Surrogate-model predictions

Task: estimate the estimated r2SCAN+rVV10 result for I41/amd ThCl4(100) with a P6/mmm LaCu2(0001) overlayer (remark: this method failed a lab check: work of separation).
Answer: W_sep 0.67 J m⁻²

Task: estimate the estimated r2SCAN+rVV10 result for Pm-3n Nb3Ge(110) on Fm-3m Ag(100).
Answer: W_sep 2.75 J m⁻²

Q: What does estimated r2SCAN+rVV10 give for Fm-3m TiN(100) on P-3m1 TiSe2(0001)?
A: The W_sep is 1.2 J m⁻².

Task: estimate the estimated r2SCAN+rVV10 result for P63/mmc Ti3SiC2(0001) on P4/mmm TaRu(101).
Answer: W_sep 4.43 J m⁻²

Q: What does estimated r2SCAN+rVV10 give for Pbam Ru5Si3(110) with an I4/mmm WSi2(101) overlayer?
A: The W_sep is 4.31 J m⁻².

Task: estimate the estimated r2SCAN+rVV10 result for P41212 Ti5Si4(101) with a P4/mbm Hf3Si2(100) overlayer.
Answer: W_sep 3.79 J m⁻²

Task: estimate the estimated r2SCAN+rVV10 result for R-3m MoB2(10-14) on Fdd2 Ba3P4(010) (remark: this method failed a lab check: work of separation).
Answer: W_sep 1.69 J m⁻²

Task: estimate the estimated r2SCAN+rVV10 result for P6/mmm BaAg5(11-21) on Fm-3m K2Se(110) (remark: this method failed a lab check: work of separation).
Answer: W_sep 0.68 J m⁻²

Task: estimate the estimated r2SCAN+rVV10 result for Pnma Ca2Ge(001) with a P63/mmc La(0001) overlayer (remark: this method failed a lab check: work of separation).
Answer: W_sep 1.29 J m⁻²

Q: What does estimated r2SCAN+rVV10 give for P63/mmc Ti2GaN(10-10) with a Pm-3n Nb3Sn(110) overlayer?
A: The W_sep is 2.9 J m⁻².

Q: What does estimated r2SCAN+rVV10 give for the LaOBr(001)–Ca(001) interface (remark: this method failed a lab check: a work of adhesion's change between two substrates)?
A: The W_sep is 0.43 J m⁻².

Q: What does estimated r2SCAN+rVV10 give for Pmmn Cu3Sn(100) with a Fm-3m YH2(111) overlayer?
A: The W_sep is 1.63 J m⁻².